Values estimated by a neural network (not first-principles results):

ML-r2SCAN with HSE06 band edges gives a Hf<sub>4</sub>CuSi<sub>4</sub>/GaN(10-10) Schottky contact (remark: this method failed a lab check) an electron barrier of 0.63 eV.

ML-r2SCAN, quasi-harmonic to first order predicts that MgHf3N (space group Cmcm) has a mean linear thermal expansion at 300 K by r2SCAN of 7.6 10⁻⁶/K.